Task: estimate the ML-r²SCAN result for PdRuNb14 (Cmmm).
Answer: daylight through a 10 nm film 17 %

Q: What does ML-r²SCAN give for V8ZnY3 (R3m)?
A: The daylight through a 10 nm film is 19 %.

Q: What does ML-r²SCAN give for Pt6CuZnNb (P-62m)?
A: The daylight through a 10 nm film is 13 %.

Q: What does ML-r²SCAN give for BiMg5Ag6 (C2)?
A: The daylight through a 10 nm film is 20 %.

Q: What does ML-r²SCAN give for Ge6AgAu (I4/mmm)?
A: The daylight through a 10 nm film is 14 %.

Q: What does ML-r²SCAN give for Al2ZnZr2 (C2/m)?
A: The daylight through a 10 nm film is 29 %.

Q: What does ML-r²SCAN give for Ga5CuRh2 (P4/mmm)?
A: The daylight through a 10 nm film is 31 %.

Q: What does ML-r²SCAN give for Au3Ir6NiAl4La2 (Pmm2)?
A: The daylight through a 10 nm film is 23 %.

Q: What does ML-r²SCAN give for BiCuY4 (P21/m)?
A: The daylight through a 10 nm film is 36 %.

Q: What does ML-r²SCAN give for Ni2Pt7Ge (P-4m2)?
A: The daylight through a 10 nm film is 18 %.

Q: What does ML-r²SCAN+rVV10 give for InCu2Te3 (P21/m)?
A: The daylight through a 10 nm film is 48 %.

Q: What does ML-r²SCAN give for AuZn5Mg44Tb12Li2 (Fdd2)?
A: The daylight through a 10 nm film is 26 %.

Q: What does ML-r²SCAN give for Se3RhInAl2Ge2 (Amm2)?
A: The daylight through a 10 nm film is 34 %.

Q: What does ML-r²SCAN give for Ga4Ti2Sc3ZrLa2 (P4/nmm)?
A: The daylight through a 10 nm film is 26 %.

Task: estimate the ML-r²SCAN result for Mg2LaGe2 (I4/mmm).
Answer: daylight through a 10 nm film 26 %

Task: estimate the ML-r²SCAN result for Hf2Cd4BiAsPt3 (C2/m).
Answer: daylight through a 10 nm film 22 %

Q: What does ML-r²SCAN give for Be2NiY (R-3m)?
A: The daylight through a 10 nm film is 30 %.

Task: estimate the ML-r²SCAN result for HfZr3Ge3As (R3m).
Answer: daylight through a 10 nm film 24 %

Task: estimate the ML-r²SCAN result for InY2La2 (I4/mmm).
Answer: daylight through a 10 nm film 23 %

Task: estimate the ML-r²SCAN result for W4Nb15Ti7Ta26 (I4/mmm).
Answer: daylight through a 10 nm film 34 %

Q: What does ML-r²SCAN give for Ir3Zn14Nb4C11 (Cmc21)?
A: The daylight through a 10 nm film is 29 %.

Q: What does ML-r²SCAN give for O2V4AuGe3 (P-4m2)?
A: The daylight through a 10 nm film is 24 %.

Task: estimate the ML-r²SCAN result for Cu2MgSi2 (I4/mmm).
Answer: daylight through a 10 nm film 32 %

Q: What does ML-r²SCAN give for Pd2CuZn (Fm-3m)?
A: The daylight through a 10 nm film is 28 %.